ML estimates (not calculations).

According to ML-r2SCAN+rVV10 on a learned potential's paths, Va_Zn migration in K2Zn3Sb3 (P6_3/mcm, no. 193) (path: the easiest) has a migration barrier of 0.84 eV.

According to ML-r2SCAN+rVV10, a-Al2O3–SnO2 (48.1 mol% Al2O3, 51.9 mol% SnO2) (remark: a learned potential made the glass) has a Young's modulus of 155 GPa.

According to ML-r2SCAN, LaAgSn (P6_3mc, no. 186) has a shear modulus of 38.0 GPa.

According to ML-r2SCAN+rVV10, CsYMnTe3 (Cmcm, no. 63) has a shear modulus of 13.1 GPa.

According to ML-r2SCAN, the (041) surface of Ag5AuZn2 (Pbam, no. 55) has a work function of 4.55 eV.

At the ML-r2SCAN level, the (20-3) surface of Li3PaO4 (C2, no. 5) shows a surface energy of 0.77 J/m2.

According to ML-r2SCAN+rVV10, the dilute limit of Mn doping in bismuth-II has a heat of solution from its element of 0.73 eV.

At the ML-r2SCAN level, a-C52B21N20Si7 (3.049 g/cm3) (remark: a learned potential made the glass) shows a static dielectric constant of 11.2.

According to ML-r2SCAN, the interchange of one Si atom and one Sb atom in CeSi2Sb2 (P4/nmm, no. 129) (charge: 0) has an energy to exchange two nearby atoms of 0.92 eV.

At the ML-HSE06 + SOC level, GaAs/GaP on In0.25Al0.75As0.75Sb0.25(001) (remark: this method failed a lab check) shows an electron barrier from the first layer into the second of 0.09 eV.

At the ML-DD-RSH-CAM with spin-orbit coupling level, AuZn2NiTe4 (P21) shows a predicted band gap of 0.82 eV.

At the ML-r2SCAN level, the (113) surface of Sc3Ru2Sn (P4/mmm, no. 123) shows an adsorption energy of H by r2SCAN of -1.13 eV.

At the ML-r2SCAN+rVV10 level, Si4Bi (Cmce, no. 64) shows an energy of formation of 0.14 eV/atom.

According to ML-HSE06, SiPo2O6 (Aea2, no. 41) has a static permittivity of 25.7.

According to ML-r2SCAN, Cu2Ge3BIrSe7 (P-1, no. 2) has a shear modulus of 32.9 GPa.

According to ML-r2SCAN, Sc3HfPd4 (Immm, no. 71) has a shear modulus of 36.1 GPa.